Estimates, from a fitted model

The ML-estimated electron work function of CdPRhS5 is generally given as 5.91 eV.
Take the ML-estimated thermionic work function of CuBi(PO₃)₂ to be 5.6 electron-volts.